Estimated by a model fitted to DFT

Compound & Space group & System & Theory & Remark & Result \\
\hline
rutile SnO2 & P42/mnm & N on O's site next to interstitial Cl & ML-estimated HSE & shallow levels aren't counted & (6+/5+) thermodynamic transition level above the valence band edge 0.2 eV \\
alpha-quartz GeO2 & P3121 & Sn on Ge's site next to interstitial N & estimated HSE & shallow levels aren't counted & (1+/0) thermodynamic transition level above the valence band edge 2.68 eV \\